# ML estimates for possibly hypothetical materials (not simulated directly)

La8C3S (space group Pbam)
functional: ML-r2SCAN+rVV10
ΔE_f: -0.52 eV atom⁻¹

AgNbS4 (space group P1), N on S's site
functional: ML-DFT-HSE06
remark: further charges may be stable
(0/−) charge transition level above the VBM: 0.68 eV

Ba1 Cu4 P10 (10-14) (space group R3m, No. 160)
functional: ML-DFT-r2SCAN
E_surf: 0.67 J/m^2

Na2V3Br8 (space group R-3m)
functional: ML-r2SCAN+U+rVV10
estimated band gap: 3.02 eV

amorphous Si61B39 oxynitride with 8% N
functional: ML-r2SCAN+rVV10
remark: a learned potential made the glass
formation energy E_f: -2.63 eV atom⁻¹

PbGe0.5Zr0.5O3–Ag0.5K0.5NbO3 heterointerface (substrate: NdScO3(001))
functional: an ML model of a dielectric-dependent hybrid with spin–orbit coupling
remark: this method failed a lab check
valence-band edge of PbZr0.5Ge0.5O3 above that of K0.5Ag0.5NbO3: 0.41 eV

monolayer BiOBr on Cu(110)
functional: ML-r2SCAN+rVV10 with HSE06 band edges
remark: this method failed a lab check
electron injection barrier: -0.58 eV

Ga0.8125In0.1875P–Al0.25In0.75P heterointerface (substrate: GaSb(110))
functional: ML-HSE06 with spin–orbit coupling
remark: this method failed a lab check
conduction-band edge of In0.75Al0.25P above that of In0.1875Ga0.8125P: 0.32 eV

amorphous Lu95Hf5 oxynitride with 45% N
functional: ML-r2SCAN+rVV10
remark: a learned potential made the glass
density: 9.65 g cm⁻³

C8H8Br4 (space group P21/c, No. 14)
functional: ML-r2SCAN+rVV10
remark: without LO-TO splitting
highest Γ-point phonon frequency: 3051 1/cm

Mg(10-11) (P63/mmc) on top of AlP(100) (F-43m)
functional: ML-r2SCAN+rVV10 with HSE06 band edges
remark: this method failed a lab check
electron injection barrier: 0.64 eV

amorphous Ga10Ge17Sb38S35 (at.%)
functional: an ML model of a learned potential
density: 4.69 g cm⁻³

V7Ge4PO24 (space group P3)
functional: ML-r2SCAN+U and HSE06
static dielectric constant ε_0: 12.1

As2 Cu1 Sn1 Sr1 (space group C2/m, No. 12)
functional: ML-r2SCAN+rVV10
estimated band gap: 0.00 eV

Fm-3m TiC(100) on P21/c MoO2(10-1), fit 2
functional: ML-r2SCAN+rVV10
remark: this method failed a lab check
W_sep: 1.38 J/m^2

N2 Ti1 Y2 (space group C2, No. 5)
functional: ML-DFT-r2SCAN
elastic shear modulus: 81 GPa

monolayer SnS2 on ZrSiTe
functional: ML-r2SCAN+rVV10
unrelaxed W_sep: 0.23 J/m^2

Be1 Ca2 O4 Sr1 (space group R-3m, No. 166)
functional: ML-DFT-r2SCAN
bulk modulus B_0: 112 GPa

Ga1 Nb1 O4 (space group C2/m, No. 12), chlorine atom occupying an oxygen lattice site, growth conditions most conducive to defect formation
functional: ML-r2SCAN with HSE06 band edges
remark: further charges may be stable
formation energy ΔE_f with the Fermi level at the center of the bandgap: 0.62 eV

amorphous Y52Si38Sc10 oxynitride with 14% N
functional: ML-DFT-HSE06
remark: a learned potential made the glass
estimated gap with tail states: 4.63 eV

Be3 Bi4 Ge3 Sb12 Tl2 (space group I-4, No. 82)
functional: ML-DFT-r2SCAN
elastic shear modulus: 24.2 GPa

Fe(110) contact to single-layer BiOBr
functional: ML-r2SCAN+rVV10 with HSE06 band edges
remark: this method failed a lab check
electron injection barrier: -0.56 eV

TmMgAl3Fe21 (space group Pm-3m)
functional: ML-DFT-r2SCAN
intraband plasma frequency: 3.67 eV

β-Al0.5Ga1.5O3/β-Al1.25In0.5Ga0.25O3 on β-Ga2O3(−201)
functional: an ML model of a dielectric-dependent hybrid with spin–orbit coupling
remark: this method failed a lab check
valence-band edge of β-Al0.5Ga1.5O3 above that of β-Al1.25In0.5Ga0.25O3: -0.13 eV